Surrogate-model predictions

- diamond-cubic Ge (Fd-3m), N on the Ge site beside substitutional Fe on the Ge sublattice: estimated HSE06 (remark: shallow levels aren't counted) thermodynamic charge transition level (+1/0) from the valence band 0.25 eV
- zinc-blende AlAs, substitutional Ba on the Al sublattice paired with W in place of one Al atom: estimated HSE06 (remark: shallow levels aren't counted) transition level above valence band (0/-1) 1.78 eV
- 4H-SiC, nearest-neighbour configuration of Sc on the Si sublattice and an extra Li atom between lattice sites: surrogate HSE06 (remark: shallow levels aren't counted) transition level for +1/0 relative to the VBM 0.12 eV
- anatase TiO2, sulfur on the oxygen site paired with a missing oxygen atom: estimated HSE06 complex binding energy with E_F at the conduction band's bottom 0.28 eV
- zinc-blende GaAs, Ti on Ga's site next to interstitial Cu: estimated HSE06 (remark: shallow levels aren't counted) position of the +1/-1 level above the VBM 1.28 eV
- Al2O3, P on the O site paired with a O vacancy carrying total charge -1, θ-phase: ML-predicted r2SCAN energy barrier for diffusion (excluding formation) 4.37 eV
- α-quartz SiO2, one Mg atom in place of a host Si atom as a nearest neighbour of one Be atom in place of a host Si atom: ML-predicted HSE06 (remark: shallow levels aren't counted) +1/0 thermodynamic level (from VBM) 0.82 eV
- monoclinic ZrO2, interstitially diffusing I in the +1 charge state: ML-r2SCAN hopping barrier for long-range diffusion 1.82 eV
- monoclinic HfO2, nearest-neighbour configuration of As at a site normally held by O and one Mg atom in place of a host Hf atom: ML-estimated HSE06 binding energy (positive if they attract) (As_O(0) + Mg_Hf(-2) → As_O–Mg_Hf(-2)) 0.65 eV
- tetragonal SrTiO3 (I4/mcm), complex of P at a site normally held by O and S on the O sublattice at nearest-neighbour separation: estimated HSE06 (remark: shallow levels aren't counted) E(+8/+7) − E_VBM 0.27 eV
- orthorhombic Si2N2O, one Zn atom in place of a host Si atom as a nearest neighbour of Al on the Si sublattice: ML-predicted HSE06 fixed-charge binding energy (q = 0) 0.66 eV
- diamond cubic Si (Fd-3m), interstitial Cu next to interstitial vanadium (V, which isn't a vacancy): ML-predicted hybrid DFT (HSE06) binding energy (positive if they attract) (Cu_i(+1) + vanadium_i(0) → Cu_i–vanadium_i(+1)) 0.59 eV